ML estimates for possibly hypothetical materials.

ML-r2SCAN+rVV10 with HSE06 band edges predicts that 1L phosphorene in contact with Ga(010) (remark: this method failed a lab check) has an Ec − EF at the interface of 0.56 eV.

ML-r²SCAN gives MoCo [Pm-3m, No. 221] an estimated energy gap of 0.00 eV.

ML-r²SCAN gives a VGe2/AlGaAs2(110) stack an interfacial energy σ of 1.12 J/m2.

ML-r²SCAN predicts that Pd8AuSe2 [Cm] has an estimated energy gap of 0.00 eV.

ML-r²SCAN gives LiCaYMoO6 [Pc, No. 7] a mh of 6.8 m_0.

ML-r²SCAN predicts that BaSiWO6 [P312] (remark: without LO-TO splitting) has a highest Γ-point phonon frequency of 848 cm^-1.

ML-r2SCAN+rVV10 with HSE06 band edges gives Fm-3m TiN(100) on a Pnma GdScO3(001) substrate (remark: this method failed a lab check; 4f levels left out) an Ec − EF at the interface of 2.32 eV.

ML-r²SCAN gives amorphous ZrO2 with a Nb3Sb overlayer (remark: a learned potential made the glass) a work of adhesion Wad for rigid separation of 1.31 J/m2.

ML-r2SCAN with HSE06's shift predicts that melt-quenched amorphous W–Si–Te (27 at.% W, 35 at.% Si and 38 at.% Te) (remark: a learned potential made the glass; this method failed a lab check) has an estimated Tauc gap of 1.45 eV.

ML-r²SCAN predicts that the (010) Ba16Hf8S35 surface [P1, No. 1] has an E_surf of 0.47 J/m2.

ML-r²SCAN gives Cr2RuPt9 [P4/mmm, No. 123] a formation energy from the elements of -0.22 eV/atom.

ML-r2SCAN with HSE06 band edges gives an interstitial H atom in Ge [P63/mmc, No. 194] (remark: further charges may be stable) a (+/0) charge transition level above the VBM of 0.25 eV.

ML-r2SCAN+rVV10 predicts that Pbcm CaNb2O4(010) on R-3m Ca2AsI(0001) (remark: this method failed a lab check) has a work of separation per unit area of 0.56 J/m2.

ML-r²SCAN predicts that Ir2Si on CdSe(10-10) has an interfacial energy σ of 1.25 J/m2.

ML-r²SCAN predicts that one tungsten and one zirconium atom with their lattice sites swapped in Zr9Os4W4S9O6 [P63/mmc, No. 194] (charge: 0) has a formation energy of a close antisite pair of 2.81 eV.

ML-r2SCAN+rVV10 predicts that CdBi2 [P41212, No. 92] has a compression modulus of 34.0 GPa.

ML-r²SCAN gives Y3Zr9Pt9Au3Bi16 [R3] a formation energy from the elements of -0.74 eV/atom.

ML-r²SCAN gives a dilute Ba impurity in fcc Sc an E_sol relative to the pure solute element of 2.02 eV.

ML-r2SCAN, quasi-harmonic to first order gives Ca3Si5Ir10O2 [P21/c] a r2SCAN-calculated average linear thermal expansivity at T = 300 K of 6.9 ×10⁻⁶ K⁻¹.

ML-r2SCAN+rVV10 gives bilayer Y2Te6I (remark: this method failed a lab check) a separation energy per unit area of 0.346 J/m2.

ML-r2SCAN+rVV10 predicts that 1L PtS2 in contact with Al(110) has a work of adhesion W_adh for rigid separation of 1.01 J/m2.

ML-r2SCAN+U predicts that Li3FeV(P2O7)2 [P1, No. 1] (remark: without LO-TO splitting) has a highest Γ-point phonon frequency of 1208 cm^-1.

ML-r²SCAN gives Be6Nb3Al3Pt2Rh4 [P4/mmm] a shear modulus G of 108 GPa.

ML-RPBE predicts that the (0001) BaAgBi surface [P63/mmc, No. 194] has an OH adsorption energy (RPBE) of -0.97 eV.